README: all listed values are machine-learned estimates of what the stated method would give and should not be cited as calculations or measurements. Some random noise has been added.

Surrogate r2SCAN+rVV10 relaxed work of separation (impurity left on the energetically preferred surface) for the NiAl(110)/TaN(11-20) (ε-TaN structure) interface after the addition of N at a coverage of 0.17 ML (remark: this method has passed no lab check, and failed one on pairs that react): 1.8 J/m².
In the case of the interface between Al(001) and B-ended AlB2(0001) (aluminium diboride structure) containing B at a dose of 1.1e15 cm^-2 (remark: not checked against measurements), the relaxed adhesion energy (work per area to split the interface, minimized over which surface keeps the impurity) from surrogate r2SCAN is 1.8 J/m².
The surrogate r2SCAN+rVV10 data give the relaxed separation work for an overlayer of Sr(001) on YSi(010) (CrB structure) with 4.7 atoms of C per square nanometre at the buried interface (remark: this method has passed no lab check, and failed one on pairs that react) as 1.3 J/m².
Method: surrogate r2SCAN; property: interfacial work of separation (both surfaces relaxed, impurity retained by the one that binds it more strongly); structure: the In(101)/B-type pentoxide-type Ta2O5(111) interface after the addition of S at an areal density of 9.0 nm^-2 (remark: not checked against measurements); value: 0.0 J/m2.
Applied to the Sn(100)/fluorite-type CoSi2(110) interface after the addition of 3.3e14 atoms/cm² of F (remark: not checked against measurements), surrogate r2SCAN gives the film-substrate work of separation (including relaxation, with the impurity remaining on the surface where it is more stable) as 0.7 J/m2.
Density functional theory with surrogate r2SCAN+rVV10 puts the interfacial work of separation (both surfaces relaxed, impurity retained by the one that binds it more strongly) for Sn(100) on ε-TaN-type TaN(10-11) with 10.8 atoms of B per square nanometre between them (remark: this method has passed no lab check, and failed one on pairs that react) at about 1.31 J/m².
Q: What is the surrogate r2SCAN relaxed work of separation for Pd(111) on ZnO(10-10) (wurtzite structure) with S at a coverage of 0.27 ML trapped beneath the film (remark: not checked against measurements)? A: about 0.3 J/m².
For the Pd(111)/MoB(112) (α-MoB structure) junction incorporating 1/3 ML of B (remark: not checked against measurements), surrogate r2SCAN gives the interfacial work of separation as about 2.98 J/m2.
Note that the surrogate r2SCAN relaxed adhesion energy (work per area to split the interface, minimized over which surface keeps the impurity) for an interface holding Cr at an areal density of 5.5 nm^-2 between In(101) and C49-type ZrSi2(001) (remark: not checked against measurements) is 1.5 J/m2.
The surrogate r2SCAN number for the relaxed separation energy per unit area of an overlayer of Au(001) on Ni2B(112) (CuAl2 structure) with O impurities at 4.7e14 cm⁻² at the buried interface (remark: not checked against measurements) is about 0.8 J/m².
Method: surrogate r2SCAN+rVV10; property: impurity-modified work of separation; structure: the interface between Rh(001) and zircon-type ScPO4(100) containing Mg at an areal density of 12.3 nm^-2 (remark: this method failed a lab check: a work of adhesion's change between two substrates); value: about 1.3 J/m².
Question: For an interface holding Cl at 1.9 atoms per nm² between Ir(111) and B-ended aluminium diboride-type VB2(0001) (remark: this method has passed no lab check, and failed one on pairs that react), what is the relaxed work of separation (cost per unit area of detaching the film, with the impurity on the more favourable face) in surrogate r2SCAN+rVV10? Answer: 1.70 J/m2.
Method: surrogate r2SCAN+rVV10; property: relaxed work of adhesion; structure: the Ag(111)/α-cristobalite-type SiO2(101) boundary decorated with B at an areal density of 13.5 nm^-2 (remark: this method failed a lab check: a work of adhesion's change between two substrates); value: 0.4 J/m².
Based on surrogate r2SCAN, the relaxed adhesion energy (work per area to split the interface, minimized over which surface keeps the impurity) for the Sn(100)/C54-type TiSi2(010) boundary decorated with a sheet density of 6.6e14 Cl atoms per cm² (remark: not checked against measurements) is estimated at 0.0 J/m².
What does surrogate r2SCAN+rVV10 give for the relaxed film-substrate work of separation of Ba(110) bonded to B-ended VB2(0001) (aluminium diboride structure) with 10.0 atoms of F per square nanometre in between (remark: this method has passed no lab check, and failed one on pairs that react)? 2.8 J/m2.
